1. amorphous La43Zr28Hf29 oxide: ML-r2SCAN meta-GGA (remark: a learned potential made the glass) static dielectric constant 23.2
2. amorphous Ge38Se46S16: ML-r2SCAN meta-GGA (remark: a learned potential made the glass) static dielectric constant 10.3
3. amorphous La$_{2}$O$_{3}$-Ta$_{2}$O$_{5}$-Al$_{2}$O$_{3}$-SiO$_{2}$ (28.9 mol% Ta$_{2}$O$_{5}$, 24.6 mol% SiO$_{2}$ and 12.3 mol% Al$_{2}$O$_{3}$, balance La$_{2}$O$_{3}$): ML-r2SCAN meta-GGA (remark: a learned potential made the glass) static dielectric constant 17.1
4. amorphous TiO$_{2}$-SiO$_{2}$-CaO (42 mol% SiO$_{2}$ and 16 mol% CaO, balance TiO$_{2}$): ML-r2SCAN meta-GGA (remark: a learned potential made the glass) static dielectric constant 11.4
5. amorphous Ir50Al50 oxide: ML-r2SCAN meta-GGA (remark: a learned potential made the glass) static dielectric constant 11.3
6. amorphous Si$_{0.93}$B$_{0.07}$O$_{0.16}$N$_{1.2}$: ML-r2SCAN meta-GGA (remark: a learned potential made the glass) static dielectric constant 8.0
7. amorphous Te$_{38}$As$_{27}$S$_{27}$Ge$_{8}$: ML-r2SCAN meta-GGA (remark: a learned potential made the glass) static dielectric constant 16.5
8. amorphous Si$_{0.7}$Sr$_{0.3}$O$_{0.89}$N$_{0.54}$: ML-r2SCAN meta-GGA (remark: a learned potential made the glass) static dielectric constant 8.9
9. amorphous BaO-CaO-HfO$_{2}$ (31 mol% CaO and 23 mol% HfO$_{2}$, balance BaO): ML-r2SCAN meta-GGA (remark: a learned potential made the glass) static dielectric constant 15.6
10. amorphous Ge$_{46}$Se$_{25}$Ga$_{23}$Ag$_{6}$: ML-r2SCAN meta-GGA (remark: a learned potential made the glass) static dielectric constant 22.1
11. amorphous Ta77Al16Y7 oxide: ML-r2SCAN meta-GGA (remark: a learned potential made the glass) static dielectric constant 16.2
12. amorphous Se$_{49}$S$_{27}$Si$_{17}$Ge$_{7}$: ML-r2SCAN meta-GGA (remark: a learned potential made the glass) static dielectric constant 5.81
13. amorphous Zn68S17Ge15 oxide: ML-r2SCAN meta-GGA (remark: a learned potential made the glass) static dielectric constant 10.4
14. amorphous Hf$_{0.45}$Ta$_{0.35}$Zr$_{0.2}$O$_{0.4}$N$_{1.19}$: ML-r2SCAN meta-GGA (remark: a learned potential made the glass) static dielectric constant 27.6
15. amorphous Sb$_{63}$Se$_{37}$: ML-r2SCAN meta-GGA (remark: a learned potential made the glass) static dielectric constant 39.8
16. amorphous ZrO$_{2}$-Y$_{2}$O$_{3}$-HfO$_{2}$ (26.5 mol% HfO$_{2}$ and 20.5 mol% Y$_{2}$O$_{3}$, balance ZrO$_{2}$): ML-r2SCAN meta-GGA (remark: a learned potential made the glass) static dielectric constant 21.5